Properties predicted by machine learning for known or invented materials

Compound; Space group; Functional; Bulk elastic modulus [GPa]
Ba5Ga5Fe6Ge2Sb3; R3m; ML-r²SCAN; 49.3